crystal & symmetry & system & method & remark & result \\
\hline
cubic SrTe(100)/cubic AlAs(110) interface & - & - & ML-r2SCAN+rVV10 with HSE06 band edges & - & band offset VBM(film) − VBM(substrate) 0.18 eV \\
amorphous Y39La38Co23 oxide & - & - & ML-r2SCAN+rVV10 & a learned potential made the glass & mass per unit volume 5.72 g/cm3 \\
Cu3Pd7Ga2 & R-3m & - & ML-DFT (r2SCAN) & - & predicted band gap Eg 0.00 eV \\
glassy Ga0.05Si0.19Sb0.54Se0.22 & - & - & ML-r2SCAN+rVV10 & a learned potential made the glass & modulus of elasticity 33.1 GPa \\
CaLaAlSnO6 & Pc & (100) face & ML-DFT (r2SCAN) & - & E_surf 1.48 J/m2 \\
B27-TiB(101)/rhombohedral MgCN2(11-20) & - & - & ML-r2SCAN+rVV10 & this method failed a lab check & work of interfacial separation 1.87 J/m2 \\
single-layer WSe2 channel with an a-Ga0.8Ho0.2O1.5 dielectric & - & - & ML-r2SCAN with hybrid band edges & a learned potential made the glass; this method failed a lab check; 4f levels left out & conduction-edge offset (insulator minus the semiconductor) 0.05 eV \\
Ru2HfSi & P4/mmm & - & ML-DFT (r2SCAN) & - & predicted band gap Eg 0.00 eV \\
rhombohedral GeTe(11-20)/tetragonal Bi2O2Se(101) & - & - & ML-r2SCAN+rVV10 & this method failed a lab check & work of interfacial separation 0.47 J/m2 \\
löllingite (FeAs2) & - & - & ML-r2SCANh & - & formation enthalpy -0.17 eV atom⁻¹ \\
Na3LiFe2C4O12 & I4 & (101) surface, from the bulk band edges & ML-hybrid DFT (HSE06) & - & valence band maximum below the vacuum level 5.03 eV \\
CuAuTeSe3 & P2_1/m & - & ML-DFT (r2SCAN) & - & predicted band gap Eg 0.00 eV \\
Zr5Nb3N8 & Im-3m & - & ML-DFT (PBEsol) & - & modulus of rigidity (G) 157 GPa \\
Rb3SbTe4 & I-43m & Te-site vacancy (V_Te) & ML-r2SCAN+rVV10 with HSE06 band edges & further charges may be stable & charge-state transition level (+/0) referenced to the VBM 0.28 eV \\
Ta4Nb7 & P-1 & (11-1) face & ML-DFT (PBEsol) & - & vacuum work function 4.32 eV \\
MoOF3 & P2_12_12_1 & - & ML-hybrid DFT (HSE06) & - & high-frequency dielectric constant ε∞ 3.52 \\